Estimated by a model fitted to DFT

Formula; Symmetry; System; Method; Remark; Result
ZrO2; P21/c; As migration by the vacancy mechanism, monoclinic, on Zr's site, paired with a vacancy of Zr, charge -3; surrogate HSE; -; migration barrier 3.29 eV
diamond cubic Si; Fd-3m; B on Si's site next to interstitial vanadium (V, which isn't a vacancy); estimated HSE; shallow levels aren't counted; (+1/0) defect level above the top of the valence band 0.83 eV
HfZrO4; Pc; (V_Zr + Cd_Zr) complex, ordered arrangement of the alloy atoms; surrogate HSE; shallow levels aren't counted; (−4/−6) defect level above the top of the valence band 2.33 eV
molybdenite (MoS2); P63/mmc; (Sb_Mo + Na_Mo) complex; ML-HSE; shallow levels aren't counted; (−1/−2) defect level above the top of the valence band 0.4 eV
β-Ga2O3; C2/m; Mo on Ga's site next to a vacancy of O; ML-predicted HSE; -; E_b for neutral pair from neutral constituents (> 0 is attractive) 0.4 eV
cubic BAs; -; (Ta_B + F_As) complex; estimated HSE; shallow levels aren't counted; (−1/−2) defect level above the top of the valence band 1.7 eV
beta-Si3N4; P63/m; vacancy of N next to a vacancy of N; ML-HSE; -; E_b for V_N[+1] + V_N[+3] -> (V_N-V_N)[+4] (> 0 is attractive) -0.97 eV
quartz-type GeO2; -; (V_O + Fe_Ge) complex; ML-HSE; -; E_b for Fermi level in the middle of the gap (> 0 is attractive) 1.65 eV
3C-SiC; -; Zr interstitial migration, singly positive; ML-estimated r²SCAN; -; migration barrier 1.92 eV
cubic Y2O3; Ia-3; Al on Y's site next to W on Y's site; ML-predicted HSE; -; E_b for Al_Y[0] + W_Y[+1] -> (Al_Y-W_Y)[+1] (> 0 is attractive) 0.43 eV
cubic In2O3; -; (In_i + Sn_In) complex; ML-HSE; -; E_b for neutral pair from neutral constituents (> 0 is attractive) -0.21 eV
wurtzite AlN; P63mc; Li on Al's site next to Se on N's site; estimated HSE; shallow levels aren't counted; (+2/+1) defect level above the top of the valence band 1.14 eV
rock-salt MgO; -; (S_O + Ge_Mg) complex; surrogate HSE; shallow levels aren't counted; (+2/0) defect level above the top of the valence band 4.26 eV
romarchite (SnO); -; (N_i + Mg_Sn) complex; ML-predicted HSE; shallow levels aren't counted; (+1/−1) defect level above the top of the valence band 0.22 eV
ordered zinc-blende SiGe; -; I interstitial migration, singly positive; ML-r²SCAN; -; migration barrier 1.77 eV
rutile TiO2; P42/mnm; (Be_i + F_O) complex; estimated HSE; -; E_b for neutral pair from neutral constituents (> 0 is attractive) 0.02 eV
InGaZnO4; P2/m; (Li_Ga + Hf_Ga) complex, ordered arrangement of the alloy atoms; estimated HSE; -; E_b for Hf_Ga[+1] + Li_Ga[−1] -> (Hf_Ga-Li_Ga)[0] (> 0 is attractive) 0.69 eV
ZnTe; F-43m; (Cu_i + F_Te) complex; ML-estimated HSE; -; E_b for Fermi level in the middle of the gap (> 0 is attractive) 0.1 eV
bixbyite Sc2O3; -; F interstitial migration, singly positive; ML-predicted r²SCAN; -; migration barrier 2.16 eV
α-Ge; -; (Te_Ge + C_Ge) complex; ML-estimated HSE; -; E_b for C_Ge[0] + Te_Ge[+2] + e⁻ -> (C_Ge-Te_Ge)[+1] (> 0 is attractive) 0.17 eV
rhombohedral LaAlO3; R-3c; Nb on Al's site next to S on O's site; surrogate HSE; -; E_b for Fermi level in the middle of the gap (> 0 is attractive) 0.19 eV
α-quartz SiO2; P3221; (Be_i + Zr_Si) complex; ML-predicted HSE; -; E_b for Zr_Si[−1] + Be_i[0] -> (Zr_Si-Be_i)[−1] (> 0 is attractive) 0.63 eV
A-type La2O3; -; (Si_O + Fe_La) complex; surrogate HSE; shallow levels aren't counted; (−4/−5) defect level below the bottom of the conduction band 0.03 eV
zinc-blende GaP; -; Pd interstitial migration, singly positive; surrogate HSE; -; migration barrier 0.4 eV